Machine-learning estimates, not calculations

monoclinic HfO2 (space group P21/c), Li on Hf's site next to Nb on Hf's site by ML-estimated HSE06 → charge-conserving binding energy for Li_Hf(-3) + Nb_Hf(+1) → Li_Hf–Nb_Hf(-2) 1.01 eV